Estimated by a model fitted to DFT

Crystal, Symmetry, Case, Theory, Remark, Result
α-Al2O3, R-3c, Na on Al's site next to interstitial Mn, surrogate HSE06 hybrid DFT, shallow levels aren't counted, (3+/2+) charge transition level below the CBM 7.31 eV
monoclinic HfO2, -, selenium dopant on an oxygen site paired with interstitial lithium, surrogate HSE06 hybrid DFT, shallow levels aren't counted, (5+/3+) charge transition level below the CBM 4.7 eV